ML-DFT-r2SCAN gives a (113)-oriented GaCu5 surface (space group C2/m) a surface energy per unit area of 1.39 J m⁻².
ML-DFT-PBEsol predicts that a (001)-oriented Ga2Ru3MnNbTi surface (space group Cmme) has a surface energy per unit area of 2.57 J m⁻².
ML-r²SCAN+U gives the (100) surface of Zn2Cu3O8 (space group C2/m) a surface energy per unit area of 0.50 J m⁻².
ML-r²SCAN+rVV10 predicts that a (100)-oriented AlInMgTe4 surface (space group I-4) has a surface energy per unit area of 0.53 J m⁻².
ML-r²SCAN+rVV10 gives a (1-20)-oriented ordered Sn0.9375Si0.0625H4 surface (space group P1) a surface energy per unit area of 0.08 J m⁻².
ML-DFT-r2SCAN gives a (100)-oriented Th3C4As surface (space group I222) a surface energy per unit area of 1.11 J m⁻².
ML-DFT-r2SCAN predicts that a (113)-oriented Pd5YS surface (space group P4/mmm) has a surface energy per unit area of 1.17 J m⁻².
ML-r²SCAN+rVV10 predicts that a (110)-oriented Ba3KGeSe3 surface (space group I-4) has a surface energy per unit area of 0.46 J m⁻².